Estimated by a model fitted to DFT

I4/mmm Pt2Si(101) on Fm-3m Pb(100) was studied in ML-predicted r2SCAN+rVV10, where its work of separation W_sep equals 1.9 J m⁻².
Within ML-predicted r2SCAN+rVV10, orthorhombic SrSnO3 (001) grown on cubic SrZrO3 (110) is found to have a work of separation W_sep of 3.1 J m⁻².
Within ML-predicted r2SCAN+rVV10, L21 Co2FeAl (110) grown on orthorhombic FeSe2 (101) (remark: this method failed a lab check: work of separation) is found to have a work of separation W_sep of 2.2 J m⁻².
Within ML-predicted r2SCAN+rVV10, rhombohedral NiS (02-21) grown on zinc-blende ZnTe (110) (remark: this method failed a lab check: work of separation) is found to have a work of separation W_sep of 0.5 J m⁻².
Pm-3m SrHg(100) on F-43m ZnS(111)A was studied in ML-predicted r2SCAN+rVV10 (remark: this method failed a lab check: work of separation), where its work of separation W_sep equals 1.5 J m⁻².
orthorhombic Nb2C (100) grown on fcc Rh (111) was studied in ML-predicted r2SCAN+rVV10, where its work of separation W_sep equals 4.3 J m⁻².
L12 VIr3 (111) grown on β-Mg2Si (111) was studied in ML-predicted r2SCAN+rVV10 (remark: this method failed a lab check: work of separation), where its work of separation W_sep equals 2.6 J m⁻².
Within ML-predicted r2SCAN+rVV10, cubic ZrIr3 (100) grown on orthorhombic BaPd (111) is found to have a work of separation W_sep of 2.9 J m⁻².
Within ML-predicted r2SCAN+rVV10, tetragonal CoSn2 (110) grown on tetragonal CuGaS2 (103) (remark: this method failed a lab check: work of separation) is found to have a work of separation W_sep of 1.2 J m⁻².
Within ML-predicted r2SCAN+rVV10, HfO2 (010) [Pbca] grown on tetragonal ZnGa2S4 (100) is found to have a work of separation W_sep of 1.1 J m⁻².
Within ML-predicted r2SCAN+rVV10, L21 Co2MnSn (111) grown on trigonal HfSe2 (0001) (remark: this method failed a lab check: work of separation) is found to have a work of separation W_sep of 1.3 J m⁻².
Within ML-predicted r2SCAN+rVV10, monoclinic TaSe3 (10-2) grown on cubic Rb2SnCl6 (100) (remark: this method failed a lab check: work of separation) is found to have a work of separation W_sep of 0.2 J m⁻².